Estimates from a network trained on simulations for materials that may not exist

[ML-r²SCAN] fcc Pt, scandium dissolved at low concentration: solution enthalpy referenced to the pure solute element = -4.37 eV
[ML-r²SCAN] In in #139, germanium dissolved at low concentration: solution enthalpy referenced to the pure solute element = 0.75 eV
[ML-r²SCAN] fcc Rh, yttrium dissolved at low concentration: solution enthalpy referenced to the pure solute element = -1.12 eV